amorphous Ga5Se95 | ML-r2SCAN with HSE06's shift (remark: a learned potential made the glass; this method failed a lab check) | predicted Tauc gap energy ET: 1.40 eV
TiSn3N4 (space group Pm-3m), neutral Sn vacancy, Sn-rich | ML-r2SCAN | formation energy: -0.78 eV
tetragonal N2AsP (space group P-4m2) | ML-HSE06 | optical dielectric constant: 5.93
AlF3 (space group R-3c), interstitial H | ML-r2SCAN with HSE06 band edges (remark: further charges may be stable) | trap level Et − Ev (-1/0): 7.59 eV